Estimates, from a fitted model

For each compound: ML-estimated band gap [eV]; ML-estimated Youngs modulus [GPa]
NaIn₀.₁₅B₂.₈₅P₂S₁₀ | 3.2 28.5
Sc0.96La0.04NbO4 | 4.7 177
Pnma HgF₀.₁Cl₁.₉ | 4.1 18.5
CsMnI₂.₅Br₀.₅ | 3.6 15.9
C2/m InSb₃Sn₂Se₈ | 0.9 44.9
AgIn₂KSe₄ | 1.5 30.8
P2₁/c K₁.₅Na₁.₅AlTe₃ | 2.6 18.7
In₀.₆Ga₃.₄Cu₂Te₇ | 1.1 56
Br₆CdTl₄ | 3.1 21.3
Li6BaO4 | 5.7 122
MnSe₀.₉₇S₀.₀₃ | 3.0 39.5
Ga₂GeSe₃ | 1.8 51
Ba₀.₉₇Sr₂.₀₃Al₂N₄ | 2.9 131
Ca₀.₉₅Sr₀.₀₅CeN₂ | 1.9 162
NaIn₀.₃Sc₀.₇O₂ | 5.3 169
Cs₀.₀₆Rb₀.₉₄C₃ | 3.9 27.2
Rb3Nb2SbSe11 | 1.4 25.0
F-43m InSb0.3P0.7 | 0.8 74
MnC2(OBr)2 | 3.5 21.8
In₂Tl₂Se₅ | 1.5 35.1
Bi₁.₁₇In₀.₈₃Se₃ | 0.9 41.9
Cmc2₁ InEr₃S₆ | 2.4 82
CaZrO0.73S2.27 | 2.5 104
P₂.₉Bi₀.₁N₅ | 3.7 246